Approximate values: calculated results with some random noise added.

Question: For As substituting for Ge or Si at the Si₀.₇₅Ge₀.₂₅/Si(110) heterointerface (1.19×10¹⁴ per cm²) (remark: the alloy is an ordered stand-in), what is the energy relative to the main interface site (in place of Ge, in the first atomic layer of Si0.75Ge0.25) in approximate r2SCAN meta-GGA? Answer: 0.0 eV.
In this work, the binding energy (positive if they attract) (between neutral defects) for the O-Sc pair (O_{C}–Sc_{Si}) in 4H-carborundum at the approximate HSE06 hybrid DFT level is about 3.76 eV.
The table lists the approximate HSE06 hybrid DFT energy relative to the main interface site (as an interstitial, in the interface) for the O interstitial at the interface between Si₀.₅Ge₀.₅ and the Si(110) substrate (1.19×10¹⁴ per cm²) (remark: the alloy is an ordered stand-in) as 0.00 eV.
In this work, the migration barrier (in all three dimensions) for diffusion of interstitial N in α-quartz silicon(IV) oxide (P3₂21, singly negative) (remark: The lowest form's or the saddle's largest moves, in the smaller cell and then in HSE06, add up to over 0.8 Å, so HSE06's value is less sure) at the approximate r2SCAN meta-GGA level is about 1.42 eV.
Based on approximate r2SCAN meta-GGA, the vacancy formation energy for vacancy-mediated Nb diffusion on the Rh sublattice in fcc elemental rhodium (Fm3̄m) is estimated at about 1.87 eV.
The approximate r2SCAN meta-GGA result for the transition level above valence band (0/-1) of the Ga-Mg pair (Ga_{Al}–Mg_{Al}) in wurtzite aluminium nitride is 0.65 eV.
Here the unrelaxed work of separation for Mg (0001)/single-layer WSe₂ is given by approximate r2SCAN+rVV10 as 0.2 J/m².
The table lists the approximate HSE06 hybrid DFT binding energy (positive if they attract) (between neutral defects) for the Sc-Ti pair (Sc_{Si}–Ti_{Si}) in 4H-carborundum as about 0.4 eV.
Evaluating the segregation energy (from the interior of Ge) for C_Ge or C_Si at the Ge/Si(110) interface (1.59×10¹⁴ per cm²) with approximate HSE06 hybrid DFT gives -0.25 eV.
The approximate r2SCAN meta-GGA number for the conduction band offset (AlN less GaN) of the junction between the AlN layer and the underlying (0001)-oriented GaN is about 1.4 eV.
The approximate r2SCAN meta-GGA value of the partition energy (inside Ge less inside Si0.25Ge0.75) for Ge on (001)-oriented Si₀.₂₅Ge₀.₇₅ with As occupying Ge or Si lattice sites at the interface (1.59×10¹⁴ per cm²) (remark: the alloy is an ordered stand-in) is 0.01 eV.
In the case of Cl in an interfacial interstitial site of the Ge-on-Si₀.₂₅Ge₀.₇₅(001) heterostructure (1.59×10¹⁴ per cm²) (remark: another sort of site lies lower; the alloy is an ordered stand-in), the partition energy (inside Ge less inside Si0.25Ge0.75) from approximate r2SCAN meta-GGA is about 0.16 eV.
The short answer is that the approximate r2SCAN meta-GGA segregation energy at the deepest site for a solid solution of niobium in tantalum at a temperature of 900 K is about -0.3 eV.
Question: For an AlAs/Ga₀.₆₈₇₅Al₀.₃₁₂₅As heterostructure on GaAs(110), what is the hole barrier from the first layer into the second in approximate HSE06+SOC? Answer: -0.5 eV.
